Fe<sub>2</sub>Zr<sub>2</sub>O<sub>7</sub> in C2/m
functional: ML-DD-r²SCANH with spin-orbit coupling
estimated E<sub>gap</sub>: 4.83 eV